# Surrogate-model predictions (not first-principles results)

When GaAs with an a-Si₀.₇Y₀.₃O₁.₈₅ overlayer is calculated with ML-r²SCAN with hybrid band edges (remark: a learned potential made the glass; this method failed a lab check), the CBM of Si₀.₇Y₀.₃O₁.₈₅ relative to GaAs is 3.12 eV.

We ran ML-r²SCAN with hybrid band edges on amorphous Ho2O3 on GaAs (remark: a learned potential made the glass; this method failed a lab check; 4f levels left out) and found that its CBM of Ho₂O₃ relative to GaAs is 1.68 eV.

We ran ML-r²SCAN with hybrid band edges on 4H-SiC with an a-B₀.₆Ti₀.₄O₁.₇ overlayer (remark: a learned potential made the glass; this method failed a lab check) and found that its CBM of B₀.₆Ti₀.₄O₁.₇ relative to 4H-SiC is 0.54 eV.

We ran ML-r²SCAN with hybrid band edges on GaN with an a-Ti₀.₆N₀.₄O₂.₂ overlayer (remark: a learned potential made the glass; this method failed a lab check) and found that its CBM of Ti₀.₆N₀.₄O₂.₂ relative to GaN is 0.95 eV.

When GaN with an a-B₀.₉In₀.₁O₁.₅ overlayer is calculated with ML-r²SCAN with hybrid band edges (remark: a learned potential made the glass; this method failed a lab check), the CBM of B₀.₉In₀.₁O₁.₅ relative to GaN is 3.00 eV.

We ran ML-r²SCAN with hybrid band edges on GaN with an a-As₂O₅ overlayer (remark: a learned potential made the glass; this method failed a lab check) and found that its CBM of As₂O₅ relative to GaN is 1.28 eV.

When amorphous Be0.6Zr0.4O1.4 on monolayer MoS2 is calculated with ML-r²SCAN with hybrid band edges (remark: a learned potential made the glass; this method failed a lab check), the CBM of Be₀.₆Zr₀.₄O₁.₄ relative to MoS₂ is 2.61 eV.

We ran ML-r²SCAN with hybrid band edges on InSb with an a-Y₀.₇Pr₀.₃O₁.₅ overlayer (remark: a learned potential made the glass; this method failed a lab check; 4f levels left out) and found that its CBM of Y₀.₇Pr₀.₃O₁.₅ relative to InSb is 3.00 eV.

We ran ML-r²SCAN with hybrid band edges on InAs with an a-HfO₂ overlayer (remark: a learned potential made the glass; this method failed a lab check) and found that its CBM of HfO₂ relative to InAs is 3.40 eV.

When 1L MoSe₂ with an a-B₂Ca₂O₅ overlayer is calculated with ML-r²SCAN with hybrid band edges (remark: a learned potential made the glass; this method failed a lab check), the CBM of B₂Ca₂O₅ relative to MoSe₂ is 3.16 eV.

We ran ML-r²SCAN with hybrid band edges on GaN with an a-Zr₀.₉Sr₀.₁O₁.₉ overlayer (remark: a learned potential made the glass; this method failed a lab check) and found that its CBM of Zr₀.₉Sr₀.₁O₁.₉ relative to GaN is 1.50 eV.

When amorphous Zn0.8B0.2O1.1 on monolayer WSe2 is calculated with ML-r²SCAN with hybrid band edges (remark: a learned potential made the glass; this method failed a lab check), the CBM of Zn₀.₈B₀.₂O₁.₁ relative to WSe₂ is 0.22 eV.